Mg2Ga2Se5(01-16) surface in P-3m1, #164, from the bulk band edges
functional: ML-r2SCAN
ionisation energy: 5.41 eV